ML-r2SCAN+rVV10 predicts that a-Te49As39Se12 (remark: a learned potential made the glass) has a tensile modulus of 18.5 GPa.
ML-r2SCAN predicts that triclinic SrZn3Si3Te6S4 in P-1 has a B_0 of 23.4 GPa.
ML-r2SCAN predicts that a-ZnO-SnO2-In2O3-WO3 (molar ratio 35.6:31:14.9:18.4) (remark: a learned potential made the glass) has a static relative permittivity ε_r of 15.5.
ML-r2SCAN with HSE06 band edges predicts that a nitrogen dopant on an oxygen site (N_O) in monoclinic Ga2O3 in C2/m (remark: further charges may be stable) has a (1+/0) level relative to the valence band maximum of 1.47 eV.
ML-r2SCAN predicts that a crystalline PdPt gate electrode on a-ZrO2 (remark: a learned potential made the glass; this method failed a lab check) has an effective work function (EWF) of 5.18 eV.
ML-r2SCAN predicts that GdPdCu4 in Pma2 has a plasma energy ħω_p of 4.11 eV.
ML-r2SCAN gives triclinic Ho2CuGe4O12 in P-1 (remark: without LO-TO splitting) a highest Γ-point phonon frequency of 892 cm-1.
ML-r2SCAN gives Li2PbF6 in P-31m a hole effective mass m_p* of 6.1 m₀.